# Approximate values from a learned model for real and hypothetical materials

- SbY on an a-Al2O3 substrate: ML-r²SCAN (remark: a learned potential made the glass; this method failed a lab check) gate electrode EWF 3.47 eV
- Os3Al on an a-SiO2 substrate: ML-r²SCAN (remark: a learned potential made the glass; this method failed a lab check) gate electrode EWF 4.32 eV
- crystalline Hf3NbN4 on an a-SiO2 substrate: ML-r²SCAN (remark: a learned potential made the glass; this method failed a lab check) gate electrode EWF 4.76 eV
- Cu3La on an a-Al2O3 substrate, interfacial oxygen 4.5 nm⁻²: ML-r²SCAN (remark: a learned potential made the glass; this method failed a lab check) gate electrode EWF 3.61 eV